# A fitted model's guesses for possibly hypothetical materials

We ran ML-DFT-r2SCAN on CoRuP4 (P2/m) and found that its estimated band gap with spin-orbit coupling is 0.02 eV.

We ran ML-DFT-r2SCAN on CeSmGe2Sb2Au4 (Fm-3) (remark: 4f levels left out) and found that its estimated band gap with spin-orbit coupling is 0.00 eV.